Estimated by a model fitted to DFT

Within ML-DFT-r2SCAN, Au migration by the interstitial mechanism in LaAlO3 (R-3c) (rhombohedral, charge -1) is found to have a migration barrier of 1.32 eV.
Within ML-DFT-r2SCAN, K migration by the interstitial mechanism in SnO (P4/nmm) (tetragonal, charge +1) is found to have a migration barrier of 0.57 eV.